Surrogate-model predictions for real and hypothetical materials (not calculations).

When the TiAl(101)/NbB(010) interface is calculated with ML-r2SCAN+rVV10 (remark: this method failed a lab check), the separation work is 4.09 J m-2.